## orthorhombic LaMgAl$_4$ (space group Immm)
ML-r2SCAN meta-GGA results
elastic stiffness constant C$_{11}$: 128 GPa

## Ag2CuF6 (space group Fm-3m)
ML-r2SCAN meta-GGA results
elastic stiffness constant C$_{11}$: 120 GPa